Al3Ir2 [I4/mmm]
functional: ML-r2SCAN
formation energy E_f calculated with spin–orbit coupling (SOC): -0.87 eV/atom

Mo4Y2O15 [P-1]
functional: ML-r2SCAN
CB1–CB2 separation: 0.03 eV